ML-r2SCAN+rVV10 predicts that Ga33In32Ge35 glass (at.%) (remark: a learned potential made the glass) has a per-atom formation energy of 0.11 eV/atom.
ML-r2SCAN+rVV10 gives (HfO2)0.422(La2O3)0.205(PbO)0.265(SiO2)0.108 glass (remark: a learned potential made the glass) a per-atom formation energy of -3.25 eV/atom.
ML-r2SCAN+rVV10 gives amorphous Ge67Ni33 oxide (remark: a learned potential made the glass) a per-atom formation energy of -1.70 eV/atom.
ML-r2SCAN+rVV10 gives amorphous Ni91La9 oxide (remark: a learned potential made the glass) a per-atom formation energy of -1.60 eV/atom.
ML-r2SCAN+rVV10 gives (TiO2)0.556(La2O3)0.235(WO3)0.21 glass (remark: a learned potential made the glass) a per-atom formation energy of -3.33 eV/atom.
ML-r2SCAN+rVV10 gives amorphous In70Sn21W6Ca3 oxide (remark: a learned potential made the glass) a per-atom formation energy of -1.85 eV/atom.
ML-r2SCAN+rVV10 gives (ZrO2)0.726(Y2O3)0.274 glass (remark: a learned potential made the glass) a per-atom formation energy of -3.76 eV/atom.
ML-r2SCAN+rVV10 gives Si0.6B0.2Al0.11Sr0.09O0.7N0.7 glass (remark: a learned potential made the glass) a per-atom formation energy of -1.96 eV/atom.
ML-r2SCAN+rVV10 gives (Ga2O3)0.346(Al2O3)0.158(ZnO)0.256(SnO2)0.241 glass (remark: a learned potential made the glass) a per-atom formation energy of -2.14 eV/atom.
ML-r2SCAN+rVV10 predicts that (WO3)0.667(Sc2O3)0.207(Al2O3)0.127 glass (remark: a learned potential made the glass) has a per-atom formation energy of -2.79 eV/atom.
ML-r2SCAN+rVV10 gives Si0.39B0.32Al0.29O0.78N0.61 glass (remark: a learned potential made the glass) a per-atom formation energy of -2.02 eV/atom.
ML-r2SCAN+rVV10 predicts that amorphous La33Mg25Y23Al19 oxide (remark: a learned potential made the glass) has a per-atom formation energy of -3.46 eV/atom.
ML-r2SCAN+rVV10 gives Si64H36 glass (ρ = 1.964 g/cm³) (remark: a learned potential made the glass) a per-atom formation energy of 0.20 eV/atom.
ML-r2SCAN+rVV10 gives amorphous Si72Ba28 oxynitride with 11% N (remark: a learned potential made the glass) a per-atom formation energy of -2.88 eV/atom.
ML-r2SCAN+rVV10 gives (SiO2)0.4(ZrO2)0.23(HfO2)0.2(MgO)0.17 glass (remark: a learned potential made the glass) a per-atom formation energy of -3.28 eV/atom.
ML-r2SCAN+rVV10 predicts that amorphous Ge17Sb7Se72Te4 (remark: a learned potential made the glass) has a per-atom formation energy of -0.10 eV/atom.